Learned estimates of DFT results for materials that may not exist (not simulated directly)

ML-r2SCAN+SOC gives monoclinic C4H10N4O2 (No. 14) a VB spin splitting of 0.00 meV.